Estimates, from a fitted model

Columns: ML-estimated high-frequency dielectric constant; ML-estimated Young modulus [GPa]; ML-estimated bulk modulus [GPa]; ML-estimated formation enthalpy [eV per atom]; ML-estimated volume per atom [Å³]
lithium sodium bromide (Li0.04Na0.96Br) (Fm-3m, no. 225) is 2.6 28 20.6 -1.87 26.5
BaVO2(AsO4) is 3.6 80 66 -2.35 14.45
manganese tungsten oxide (Mn2W3O8) is 5.5 170 156 -2.04 11.51
Sr3As14 is 10 41 28.0 -0.47 25.7
MgH2WO5 is 3.1 80 56 -2.04 11.20
Al7Se10 is 5.3 54 42.3 -1.19 24.6
lithium silver indium selenide (Li0.83Ag0.17InSe2) is 5.9 42 36.0 -0.87 25.2
GaO is 3.9 100 95 -1.99 14.67
Pm2S0.9Se2.1 is 7.8 90 72 -2.25 25.3
potassium cadmium iodide (KCdI3) is 4.1 19 15.7 -1.10 38.1
Mg3Cr6Sn2O14 is 4.7 180 155 -2.40 11.10
iron aluminum scandium telluride (FeAl2Sc6Te13) is 10 58 42.2 -1.10 28.2
Ba4As2.45Mg0.15 (I-43d, no. 220) is 10 41 33.7 -1.19 36.4
BiHS2 (Pnma) is 9 39 31.0 -0.25 20.4
K4CrAs2O10 (P21/c, no. 14) is 2.7 38 32.6 -1.90 16.42
rubidium manganese chromium selenide (Rb2MnCrSe5) is 6.0 24 19.3 -0.87 28.7